# Learned estimates of DFT results for possibly hypothetical materials (not calculations)

1. HoRh(110)/Ir3Si4(100) junction: ML-r2SCAN+rVV10 contact potential -0.9 eV
2. Ti2C(100)/Au(111) junction: ML-r2SCAN+rVV10 contact potential -1.3 eV
3. Pt(110)/Y2BiO2(101) junction: ML-r2SCAN+rVV10 contact potential 2.3 eV
4. VP(10-10)/Nb(111) junction: ML-r2SCAN+rVV10 contact potential 1.2 eV
5. Zr2Si(211)/MoSi2(101) junction, coincidence cell 3: ML-r2SCAN+rVV10 contact potential -1.1 eV
6. Ti3InN(100)/ZrRu(110) junction: ML-r2SCAN+rVV10 contact potential -0.6 eV
7. Pm-3m TbZn(100) on Im-3m Nb(100): ML-r2SCAN+rVV10 contact potential 0.5 eV
8. YGa2(0001)/NiS(11-20) junction: ML-r2SCAN+rVV10 contact potential -2.2 eV
9. TiC(100)/ZrSi2(021) junction, coincidence cell 4: ML-r2SCAN+rVV10 contact potential -0.3 eV
10. LaS(100)/LaMg(100) junction: ML-r2SCAN+rVV10 contact potential -0.6 eV
11. P63/mmc Nd(0001) on I4/m Hf5Te4(110): ML-r2SCAN+rVV10 contact potential -0.1 eV
12. Ti2GaN(0001)/SrPd2(111) junction: ML-r2SCAN+rVV10 contact potential 1.9 eV
13. Pm-3m VRh3(110) on Cmcm ZrGe2(010): ML-r2SCAN+rVV10 contact potential -0.1 eV
14. VB(001)/hexagonal NbN(10-10) junction: ML-r2SCAN+rVV10 contact potential -1.6 eV
15. I41/amd Sn(101) on I-43m Pd16S7(110): ML-r2SCAN+rVV10 contact potential -0.6 eV
16. Li(110)/Bi(01-12) junction: ML-r2SCAN+rVV10 contact potential -0.8 eV
17. P63/mmc Ti(0001) on P63/mmc V2GaC(0001), fit 2: ML-r2SCAN+rVV10 contact potential -0.1 eV
18. NiSi2(111)/CuAu3(111) junction: ML-r2SCAN+rVV10 contact potential -0.5 eV
19. ThSe(100)/LiGa(100) junction: ML-r2SCAN+rVV10 contact potential -1.2 eV
20. Pb(100)/ZrB2(10-11) junction: ML-r2SCAN+rVV10 contact potential -0.3 eV
21. Cd(0001)/TiGe2(111) junction: ML-r2SCAN+rVV10 contact potential -0.6 eV
22. P4/mmm TiAlN2(001) [rock salt (100)] on P21/m Nb2Se3(10-1): ML-r2SCAN+rVV10 contact potential -3.0 eV
23. P-6m2 WC(10-10) on Pm-3n Mo3Ga(110): ML-r2SCAN+rVV10 contact potential 1.5 eV
24. Fm-3m TaC(100) on P-421c Pd4S(110), fit 4: ML-r2SCAN+rVV10 contact potential -1.2 eV